Surrogate-model predictions

Q: What does ML-estimated r²SCAN+rVV10 give for Al(111) in contact with ZnAl2O4(001) (remark: this method failed a lab check: a work of adhesion's change between two substrates)?
A: The work of separation W_sep is 0.96 J/m^2.

Task: estimate the ML-estimated r²SCAN+rVV10 result for BaGeF6(01-12) (R-3m) deposited on YVO4(100) (I4_1/amd).
Answer: work of separation W_sep 0.47 J/m^2

Task: estimate the ML-estimated r²SCAN+rVV10 result for NbAs(001) (I4_1md) deposited on ScAl3C3(0001) (P6_3/mmc) (remark: this method failed a lab check: work of separation).
Answer: work of separation W_sep 2.48 J/m^2

Task: estimate the ML-estimated r²SCAN+rVV10 result for Re(0001) on HfC(001) (rock salt structure) (remark: this method has passed no lab check, and failed one on pairs that react).
Answer: work of separation W_sep 3.47 J/m^2

Q: What does ML-estimated r²SCAN+rVV10 give for AlGaAs2(112) (P-4m2) [zincblende (110)] deposited on Si(100) (Fd-3m)?
A: The work of separation W_sep is 1.65 J/m^2.

Task: estimate the ML-estimated r²SCAN+rVV10 result for MgMoN2(10-12) (P6_3/mmc) deposited on CdGeAs2(100) (I-42d).
Answer: work of separation W_sep 1.15 J/m^2

Task: estimate the ML-estimated r²SCAN+rVV10 result for Ce(001) in contact with ReB2(10−10) (remark: this method has passed no lab check, and failed one on pairs that react).
Answer: work of separation W_sep 4.09 J/m^2

Q: What does ML-estimated r²SCAN+rVV10 give for Cu3Au(111) in contact with MgB-terminated MgB2(10−14) (remark: this method has passed no lab check, and failed one on pairs that react)?
A: The work of separation W_sep is 2.52 J/m^2.

Task: estimate the ML-estimated r²SCAN+rVV10 result for ThRh3(100) (Pm-3m) deposited on MoSe2(0001) (P6_3/mmc) (remark: this method failed a lab check: work of separation).
Answer: work of separation W_sep 1.68 J/m^2

Q: What does ML-estimated r²SCAN+rVV10 give for YAg(100) (Pm-3m) deposited on Ta2GaC(0001) (P6_3/mmc)?
A: The work of separation W_sep is 3.46 J/m^2.

Q: What does ML-estimated r²SCAN+rVV10 give for Tm2O2S(01-11) (P-3m1) deposited on SrMg2N2(10-11) (P-3m1)?
A: The work of separation W_sep is 1.37 J/m^2.

Task: estimate the ML-estimated r²SCAN+rVV10 result for NiAs(10-10) (P6_3/mmc) deposited on ZrRh3(111) (Pm-3m).
Answer: work of separation W_sep 3.28 J/m^2

Q: What does ML-estimated r²SCAN+rVV10 give for Hf(0001) in contact with Li2O(110) (remark: this method failed a lab check: a work of adhesion's change between two substrates)?
A: The work of separation W_sep is 1.63 J/m^2.

Task: estimate the ML-estimated r²SCAN+rVV10 result for VRh3(100) (Pm-3m) deposited on Ta(110) (Im-3m).
Answer: work of separation W_sep 5.9 J/m^2

Q: What does ML-estimated r²SCAN+rVV10 give for Pnma NiGe(001) on P42/mnm MnO2(101) (remark: this method failed a lab check: work of separation)?
A: The work of separation W_sep is 1.84 J/m^2.

Q: What does ML-estimated r²SCAN+rVV10 give for Cu3Ge(100) (Pmmn) deposited on La2O3(0001) (P-3m1) (remark: this method failed a lab check: work of separation)?
A: The work of separation W_sep is 0.74 J/m^2.

Q: What does ML-estimated r²SCAN+rVV10 give for V3B2(110) (P4/mbm) deposited on Ba3Nb2O8(01-12) (R-3m) (remark: this method failed a lab check: work of separation)?
A: The work of separation W_sep is 1.99 J/m^2.

Q: What does ML-estimated r²SCAN+rVV10 give for MoO2(001) (P4_2/mnm) deposited on HgIn(01-12) (R-3m)?
A: The work of separation W_sep is 1.15 J/m^2.

Q: What does ML-estimated r²SCAN+rVV10 give for Na(110) (Im-3m) deposited on V3S(100) (I-42m)?
A: The work of separation W_sep is 1.21 J/m^2.

Task: estimate the ML-estimated r²SCAN+rVV10 result for Ni(100) (Fm-3m) deposited on Bi12GeO20(110) (I23) (remark: this method failed a lab check: work of separation).
Answer: work of separation W_sep 1.36 J/m^2

Q: What does ML-estimated r²SCAN+rVV10 give for ZrO2(100) (Pca2_1) deposited on NiSi3P4(102) (I-42m)?
A: The work of separation W_sep is 0.94 J/m^2.

Q: What does ML-estimated r²SCAN+rVV10 give for Mo2GaC(0001) (P6_3/mmc) deposited on Cu2CdGeS4(110) (Pmn2_1) (remark: this method failed a lab check: work of separation)?
A: The work of separation W_sep is 2.75 J/m^2.

Task: estimate the ML-estimated r²SCAN+rVV10 result for Pt2B(10-10) (P6_3/mmc) deposited on CsGeI3(11-20) (R3m) (remark: this method failed a lab check: work of separation).
Answer: work of separation W_sep 0.51 J/m^2

Q: What does ML-estimated r²SCAN+rVV10 give for CdAs2O6(10-12) (P-31m) deposited on InBr(110) (Cmcm)?
A: The work of separation W_sep is 0.68 J/m^2.